Neural-network predictions for real and hypothetical materials:

ML-DFT (r2SCAN) run on Pd₅Ag₂Si₃(001) slab [C2/m] finished: work function Φ = 4.36 eV
ML-DFT (r2SCAN) run on Sr₇CaAl₁₂O₂₄Se₂ [R3m] finished: bulk elastic modulus = 87 GPa